ScTaO4 (space group Pnna, #52) was studied in an ML model of a calculation of effective masses (r2SCAN on HSE06's structure, without spin-orbit coupling), where its avg. mh* equals 3.5 m_e.